None of the values below was calculated or measured; each is a machine-learned estimate of what the named method would yield. Some random noise has been added.

Entry for the Au(001)/MnP-type NiGe(011) interface with 7.5 atoms of Si per square nanometre (remark: this method has passed no lab check, and failed one on pairs that react): ML-r2SCAN+rVV10 impurity-modified work of separation = 2.5 J/m2.
Estimated interfacial work of separation (both surfaces relaxed, impurity retained by the one that binds it more strongly) for In(101) deposited over a sheet density of 7.1e14 O atoms per cm² on tungsten carbide-type TaN(10-10) (remark: this method has passed no lab check, and failed one on pairs that react) (ML-r2SCAN+rVV10): 1.87 J/m2.
If you need the relaxed work of adhesion for an interface holding a sheet density of 1.1e15 Zr atoms per cm² between Au(001) and rock salt-type VN(110) (remark: not checked against measurements), ML-r2SCAN gives 3.6 J/m².
We consider Au(111) on LiNbO3(11-20) (lithium niobate structure) with 4.9e14 Cl atoms per square centimetre where the two meet (remark: not checked against measurements), for which the ML-r2SCAN separation energy per unit area (after relaxation, impurity kept on the side that minimizes the energy) is about 0.3 J/m2.
For a system consisting of Pt(001)/KCl(110) (rock salt structure) with an amount of O equivalent to 1.06 ML between film and substrate (remark: this method failed a lab check: a work of adhesion's change between two substrates), the ML-r2SCAN+rVV10 work of separation after relaxation is 0.5 J/m².
In the case of the Bi(0001)/La2O3(0001) (A-type sesquioxide structure) interface with C at 7.5 atoms per nm² (remark: not checked against measurements), the interfacial work of separation (both surfaces relaxed, impurity retained by the one that binds it more strongly) from ML-r2SCAN is about 0.1 J/m2.
For the Sb(0001)/AlN(11-20) (wurtzite structure) interface after the addition of 5.6 atoms/nm² of S (remark: not checked against measurements), the relaxed adhesion energy (work per area to split the interface, minimized over which surface keeps the impurity) expected from ML-r2SCAN is 0.1 J/m2.
Note on Mg(0001)/MoB2(10-14) (rhombohedral MoB2 structure) with an amount of H equivalent to 0.23 ML between film and substrate (remark: not checked against measurements): relaxed separation work (lower of the values for leaving the impurity on the film or on the substrate) with ML-r2SCAN is 2.01 J/m².
[ML-r2SCAN] The relaxed interfacial work of separation for Nb(110)/rock salt-type HfN(110) with Zr at a dose of 1.1e15 cm^-2 between film and substrate (remark: not checked against measurements) is 3.0 J/m2.
Based on ML-r2SCAN+rVV10, the interfacial work of separation for the Ag(001)/paratellurite-type TeO2(101) stack with C at an areal density of 2.3 nm^-2 between the layers (remark: this method failed a lab check: a work of adhesion's change between two substrates) is estimated at 0.43 J/m2.
The table lists the ML-r2SCAN interfacial work of separation for Ca(001) bonded to WC-ended ζ-Fe2N-type W2C(110) with 13.4 atoms of C per square nanometre in between (remark: not checked against measurements) as 1.7 J/m².
At the ML-r2SCAN+rVV10 level, the relaxed work of separation for the Mg(0001)/Mo2C(111) (ζ-Fe2N structure) junction incorporating Al at 0.42 monolayer coverage (remark: this method has passed no lab check, and failed one on pairs that react) is about 2.4 J/m2.
For a system consisting of the Nb(110)/polar orthorhombic hafnia-type ZrO2(100) boundary decorated with P at an areal density of 3.9 nm^-2 (remark: this method failed a lab check: a work of adhesion's change between two substrates), the ML-r2SCAN+rVV10 relaxed adhesion energy (work per area to split the interface, minimized over which surface keeps the impurity) is 1.86 J/m².
For the Ir(111)-on-rhombohedral MoB2-type MoB2(01-12) interface carrying O at an areal density of 9.3 nm^-2 (remark: not checked against measurements), ML-r2SCAN gives the relaxed film-substrate work of separation as 0.8 J/m2.
The predicted work of separation (relaxed, with the impurity staying on whichever surface gives the lower energy) for an interface holding an amount of Ti equivalent to 1/3 ML between Au(111) and fluorite-type NiSi2(110) (remark: this method has passed no lab check, and failed one on pairs that react), using ML-r2SCAN+rVV10, is 2.3 J/m².
The ML-r2SCAN+rVV10 value of the separation energy per unit area (after relaxation, impurity kept on the side that minimizes the energy) for Pb(111) deposited over 10.5 atoms/nm² of Cl on rock salt-type NaCl(001) (remark: this method failed a lab check: a work of adhesion's change between two substrates) is 0.20 J/m2.
For rock salt-type TaN(001) coated with CuZn(110), with N at 5.2 atoms per nm² at the boundary (remark: not checked against measurements), the ML-r2SCAN relaxed work of separation (cost per unit area of detaching the film, with the impurity on the more favourable face) is about 1.54 J/m².
Our ML-r2SCAN+rVV10 estimate of the relaxed work of separation (impurity left on the energetically preferred surface) for RuAl(110) in contact with Hf-ended orthorhombic perovskite-type SrHfO3(101) across an interface containing a sheet density of 1.1e15 O atoms per cm² (remark: this method failed a lab check: a work of adhesion's change between two substrates) is 1.51 J/m².
